Properties predicted by machine learning for real and hypothetical materials (not calculations)

CrRh3O6 [R-3m], (01-12) surface plane; ML-r2SCAN+U+rVV10; surface energy 1.82 J/m2